Estimates from a network trained on simulations for real and hypothetical materials (not simulated directly).

We ran ML-r2SCAN on Nb6V9Cu3Pt (P63/mmc) and found that its ω_p,min is 2.3 eV.
When Ge on Se's site in Ag2CaGeSe4 (I-4) (in the growth that favours it most) is calculated with ML-r2SCAN with HSE06 band edges (remark: further charges may be stable), the defect formation energy of the +2 charge state for E_F at the valence band edge is 1.7 eV.